None of the values below was calculated or measured; each is a machine-learned estimate of what the named method would yield. Some random noise has been added.

The relaxed separation work (lower of the values for leaving the impurity on the film or on the substrate) that ML-predicted DFT (r2SCAN) assigns to Pt(111) on Ga-terminated Ti2GaC(0001) with aluminum at 0.56 monolayer coverage between them (remark: not checked against measurements) is 2.1 J m⁻².
For polar orthorhombic hafnia-structured ZrO2(210) covered first with a sheet density of 6.9e14 oxygen atoms per cm² and then with Na(110) (remark: not checked against measurements), the relaxed interfacial work of separation expected from ML-predicted DFT (r2SCAN) is 0.53 J m⁻².
For the work of separation (relaxed, with the impurity staying on whichever surface gives the lower energy) for TaB(111) covered first with an amount of nitrogen equivalent to 1.43 ML and then with La(111) (remark: this method has passed no lab check, and failed one on pairs that react), the ML-predicted r²SCAN+rVV10 value is 2.43 J m⁻².
Going by ML-predicted hybrid DFT (HSE06), the association energy for neutral pair from neutral constituents (isolated defects minus complex) for Sc on Al's site next to interstitial Zn in α-Al2O3 (R-3c) should be 1.20 eV.
The ML-predicted hybrid DFT (HSE06) E_bind (positive means attraction) for neutral defects for a vacancy of Se next to interstitial Ag in zinc-blende ZnSe (F-43m) is about 2.7 eV.
Note that the ML-predicted hybrid DFT (HSE06) complex binding energy (neutral defects, energy cost of separating the pair) for a defect pair of a P atom occupying a Ga lattice site and a Br atom occupying a N lattice site in GaN is 0.01 eV.
If you need the interface segregation energy (lowest-energy interface site minus semiconductor bulk site) for Ir on Si(110) with a single titanium interstitial at the interface (remark: an idealized interface), ML-predicted DFT (r2SCAN) gives about -2.0 eV.
Estimated interfacial segregation energy (energy at the preferred interface site, taking the semiconductor interior as zero) for the fluorine interstitial sitting between the Ti3Pt5 (relaxed from COD 1522192) film and the Si(110) surface (remark: an idealized interface) (ML-predicted DFT (r2SCAN)): -0.7 eV.
